Rough figures, taken from calculations and perturbed at random

At the approximate HSE06 level, Al on In's site next to Mg on In's site in bixbyite In2O3 (Ia-3) (remark: the host may rearrange around Al_In–Mg_In(+1)) shows a thermodynamic charge transition level (+1/0) from the valence band of 0.24 eV. According to approximate HSE06, Ag on Si's site in diamond cubic Si (Fd-3m) has a 0/-1 level relative to the VBM of 0.51 eV.